Machine-learning estimates, not calculations

polar orthorhombic HfO2 (Pca2_1), defect pair of a substitutional Sr impurity at the Hf site and a substitutional Te impurity at the O site (Sr_Hf–Te_O) by surrogate HSE06 => binding energy (EF at midgap, > 0 is attractive) 0.53 eV
α-Al2O3 (R-3c), defect pair of a substitutional La impurity at the Al site and a Ni interstitial (La_Al–Ni_i) by estimated HSE06 => binding energy (La_Al[0] + Ni_i[0] → (La_Al–Ni_i)[0], > 0 is attractive) 0.34 eV